Formula & Theory & Remark & Work of adhesion W$_{ad}$ for rigid separation [J m-2] \\
\hline
crystalline Hf$_{3}$NbC$_{4}$/a-HfO$_{2}$ & ML-r2SCAN & a learned potential made the glass & 1.91 \\
crystalline WTiN$_{2}$/a-ZrO$_{2}$ & ML-r2SCAN & a learned potential made the glass & 2.46 \\
SnSi$_{3}$/a-HfO$_{2}$ & ML-r2SCAN & a learned potential made the glass & 1.51 \\
crystalline Nb$_{3}$Ca/a-HfO$_{2}$, with 7 O/nm² at the interface & ML-r2SCAN & a learned potential made the glass & 2.95 \\